Estimated by a model fitted to DFT

ML-predicted r2SCAN+rVV10 predicts that hexagonal LaCu2(10-11) deposited on orthorhombic InOF(100) (remark: this method failed a lab check: work of separation) has a separation work of 2.91 J/m^2.
ML-predicted r2SCAN+rVV10 gives tetragonal MoSi2(110) deposited on orthorhombic Mo2C(010) a separation work of 4.42 J/m^2.
ML-predicted r2SCAN+rVV10 gives rhombohedral PdCoO2(01-15) deposited on rhombohedral NaBiO3(0001) (remark: this method failed a lab check: work of separation) a separation work of 1.48 J/m^2.
ML-predicted r2SCAN+rVV10 gives cubic Pb(111) deposited on monoclinic ZnSiO3(100) (remark: this method failed a lab check: work of separation) a separation work of 0.97 J/m^2.
ML-predicted r2SCAN+rVV10 predicts that Pm-3m NbO(100) on P63/mmc PdTe(10-10) has a separation work of 2.57 J/m^2.
ML-predicted r2SCAN+rVV10 predicts that monoclinic HfO2(10-1) deposited on trigonal ZrSe2(0001) has a separation work of 0.38 J/m^2.
ML-predicted r2SCAN+rVV10 gives Fm-3m Rb2O(111) on F-43m ZnSe(111)B a separation work of 1.23 J/m^2.
ML-predicted r2SCAN+rVV10 predicts that orthorhombic V3B4(001) deposited on cubic InP(110) (remark: this method failed a lab check: work of separation) has a separation work of 2.74 J/m^2.
ML-predicted r2SCAN+rVV10 predicts that orthorhombic Pd7Se4(110) deposited on orthorhombic SrSn(010) has a separation work of 1.82 J/m^2.
ML-predicted r2SCAN+rVV10 gives a V(110)/rutile-structured SiO2(100) stack (remark: this method failed a lab check: a work of adhesion's change between two substrates) an ideal work of separation (W_sep) of 1.69 J/m^2.
ML-predicted r2SCAN+rVV10 gives Cd(0001) on ZrSiO4(100) (zircon structure) (remark: this method failed a lab check: a work of adhesion's change between two substrates) an ideal work of separation (W_sep) of 0.51 J/m^2.
ML-predicted r2SCAN+rVV10 predicts that tetragonal MoSi2(110) deposited on trigonal PdTe2(0001) has a separation work of 1.45 J/m^2.
ML-predicted r2SCAN+rVV10 predicts that cubic PrCd(111) deposited on orthorhombic ScSi(001) has a separation work of 1.89 J/m^2.
ML-predicted r2SCAN+rVV10 predicts that hexagonal TaS2(0001) deposited on orthorhombic YGe(010) has a separation work of 2.29 J/m^2.
ML-predicted r2SCAN+rVV10 gives tetragonal Gd2BiO2(001) deposited on tetragonal TiGa3(101) a separation work of 2.26 J/m^2.
ML-predicted r2SCAN+rVV10 predicts that cubic Mo(110) deposited on SnSe(100) [Pnma] (remark: this method failed a lab check: work of separation) has a separation work of 2.21 J/m^2.
ML-predicted r2SCAN+rVV10 predicts that cubic Fe(110) deposited on cubic HoRh(110) has a separation work of 3.43 J/m^2.
ML-predicted r2SCAN+rVV10 predicts that orthorhombic Cu3Al(100) deposited on tetragonal CuAlSe2(101) (remark: this method failed a lab check: work of separation) has a separation work of 1.23 J/m^2.
ML-predicted r2SCAN+rVV10 gives tetragonal TaBO4(100) deposited on orthorhombic KCuO2(110) a separation work of 0.46 J/m^2.
ML-predicted r2SCAN+rVV10 gives P4/mbm Mo3B2(100) on Ibam Ba2ZnSb2(011) (remark: this method failed a lab check: work of separation) a separation work of 1.96 J/m^2.
ML-predicted r2SCAN+rVV10 gives orthorhombic CrB(010) deposited on orthorhombic WP2(010) a separation work of 3.07 J/m^2.
ML-predicted r2SCAN+rVV10 predicts that cubic YPt3(110) deposited on rhombohedral NaN3(11-20) (remark: this method failed a lab check: work of separation) has a separation work of 0.97 J/m^2.
ML-predicted r2SCAN+rVV10 gives cubic NdMg2(110) deposited on trigonal TiS2(0001) (remark: this method failed a lab check: work of separation) a separation work of 2.13 J/m^2.
ML-predicted r2SCAN+rVV10 predicts that tetragonal CoSn2(100) deposited on tetragonal Sr2ZnN2(110) (remark: this method failed a lab check: work of separation) has a separation work of 1.06 J/m^2.
ML-predicted r2SCAN+rVV10 predicts that orthorhombic Ag2SiO3(001) deposited on cubic RbBr(100) has a separation work of 0.59 J/m^2.
ML-predicted r2SCAN+rVV10 gives Pm-3m TiRu(110) on P63mc CdBr2(0001) [4H polytype] (remark: this method failed a lab check: work of separation) a separation work of 0.53 J/m^2.
ML-predicted r2SCAN+rVV10 predicts that trigonal BaZnO2(10-10) deposited on hexagonal Al5C3N(0001) has a separation work of 1.82 J/m^2.
ML-predicted r2SCAN+rVV10 gives Pm-3n Nb3Ge(100) on P-31m SrSb2O6(10-12) (remark: this method failed a lab check: work of separation) a separation work of 3.58 J/m^2.
ML-predicted r2SCAN+rVV10 predicts that hexagonal MnSb(10-10) deposited on cubic KH(100) (remark: this method failed a lab check: work of separation) has a separation work of 0.46 J/m^2.
ML-predicted r2SCAN+rVV10 gives hexagonal LaCu2(10-10) deposited on cubic K(111) a separation work of 1.04 J/m^2.
ML-predicted r2SCAN+rVV10 gives Cmcm YGe(001) on Cmcm ZrSi(010) a separation work of 1.91 J/m^2.
ML-predicted r2SCAN+rVV10 gives hexagonal Dy(10-10) deposited on cubic Cr3Si(100) a separation work of 3.48 J/m^2.